# Learned estimates of DFT results for real and hypothetical materials

ML-r2SCAN+rVV10 gives rhombohedral Ti2CTe2 [R-3m, no. 166] a ħω_p of 3.13 eV.
ML-DFT-r2SCAN predicts that tetragonal MnFeNi4Rh2 [I4/mmm, no. 139] has a ħω_p of 5.08 eV.
ML-DFT-r2SCAN predicts that Sc2Pt7Al12 [P-6] has a ħω_p of 3.33 eV.
ML-r2SCAN+rVV10 predicts that Np2In8Bi9Sb4 [P42/mmc] has a ħω_p of 2.75 eV.
ML-DFT-r2SCAN gives triclinic Hf2Zn2N [P-1, no. 2] a Drude plasma frequency calculated with r2SCAN of 3.60 eV.
ML-DFT-r2SCAN gives hexagonal Nb4Mn3 [P6/mmm, no. 191] a ħω_p of 2.74 eV.
ML-DFT-r2SCAN gives CaLaIr4PdS4 [R-3m] a ħω_p of 2.90 eV.
ML-DFT-r2SCAN gives HoLaAgGe [P3m1] a ħω_p of 2.39 eV.
ML-r2SCAN+rVV10 predicts that Nb2PtSe6 [C2/m] has a ħω_p of 2.09 eV.
ML-DFT-r2SCAN predicts that NbV5Cr6 [Immm] has a ħω_p of 5.23 eV.
ML-DFT-r2SCAN predicts that cubic Al4PdSn12 [Im-3m, no. 229] has a ħω_p of 5.04 eV.
ML-DFT-r2SCAN predicts that rhombohedral Y4Cu2AgAl [R-3m, no. 166] has a ħω_p of 3.66 eV.
ML-DFT-r2SCAN predicts that monoclinic Li6Ag5Ca [P2/m, no. 10] has a Drude plasma frequency calculated with r2SCAN of 5.75 eV.
ML-DFT-r2SCAN predicts that Ce5Sc3SiS6 [Pbcm] has a ħω_p of 1.99 eV.
ML-DFT-r2SCAN predicts that tetragonal CoNi9Cu2 [P4/mmm, no. 123] has a ħω_p of 5.77 eV.
ML-DFT-r2SCAN gives tetragonal In8GaMg5 [I-4, no. 82] a ħω_p of 4.89 eV.
ML-DFT-r2SCAN gives ScIr4B4 [P32] a ħω_p of 1.82 eV.
ML-r2SCAN+rVV10 predicts that Ba2LaHgSe5 [Cmc21] has a ħω_p of 1.57 eV.
ML-DFT-r2SCAN predicts that rhombohedral TiAl2InCuBr [R3m, no. 160] has a ħω_p of 3.12 eV.
ML-DFT-r2SCAN gives orthorhombic Ag3Ga2Cs [Pmmn, no. 59] a ħω_p of 3.90 eV.
ML-DFT-r2SCAN predicts that hexagonal YPtP [P-6m2, no. 187] has a ħω_p of 4.34 eV.
ML-DFT-r2SCAN predicts that HfPd5Bi2 [I4/mmm] has a ħω_p of 3.83 eV.
ML-DFT-r2SCAN predicts that La2RuRhP2Se2 [P-4m2] has a ħω_p of 3.21 eV.
ML-DFT-r2SCAN predicts that Zr3RuB4 [Pmmm] has a ħω_p of 3.29 eV.